Surrogate-model predictions

Compound  Method  Remark  Work of separation [J m⁻²]
Fm-3m LaTe(100) on Pbcn AlTaO4(010)  ML-r2SCAN+rVV10  this method failed a lab check: work of separation  1.4
NiAl(110) on Si-ended La2SiO5(010) (X1 oxyorthosilicate structure)  ML-r2SCAN+rVV10  this method failed a lab check: a work of adhesion's change between two substrates  1
Pt(001) on B-ended Ta2B(001) (CuAl2 structure)  ML-r2SCAN+rVV10  this method has passed no lab check, and failed one on pairs that react  5.3
cubic Ti2C(110) covered by fcc Cu(111)  ML-r2SCAN+rVV10  -  3.5
P6222 NbSi2(0001) on P63/mmc C(0001)  ML-r2SCAN+rVV10  -  0.4
cubic SnTe(110) covered by tetragonal FePt(101)  ML-r2SCAN+rVV10  this method failed a lab check: work of separation  1.5
orthorhombic NbB(001) covered by α-W(111)  ML-r2SCAN+rVV10  -  5
cubic MgAu(111) covered by tetragonal Zr2Ni(110)  ML-r2SCAN+rVV10  -  2.9
orthorhombic LaRh(010) covered by hcp Tl(10-10)  ML-r2SCAN+rVV10  -  1.4
orthorhombic GeSe(100) covered by cubic PbTe(110)  ML-r2SCAN+rVV10  -  0.4
cubic InP(110) covered by rhombohedral Ni3Se2(10-11)  ML-r2SCAN+rVV10  this method failed a lab check: work of separation  0.8
orthorhombic K2PtS2(001) covered by tetragonal PdHg(101)  ML-r2SCAN+rVV10  this method failed a lab check: work of separation  0.4
Fm-3m Ag(111) on P42/nmc Nb4O5(201)  ML-r2SCAN+rVV10  -  1.3
P6/mmm MgB2(10-10) on R-3m KSmS2(0001)  ML-r2SCAN+rVV10  this method failed a lab check: work of separation  0.4
orthorhombic Ca3GeO(121) covered by cubic CeO2(110)  ML-r2SCAN+rVV10  -  2.2
trigonal Ta2C(01-11) covered by orthorhombic W2C(101)  ML-r2SCAN+rVV10  -  4.5